Machine-learning estimates, not calculations

ML-predicted r²SCAN+rVV10 run on Immm Na2PtO2(010) on Fm-3m MnO(100) finished: work of separation (WoS) = 1.45 J/m2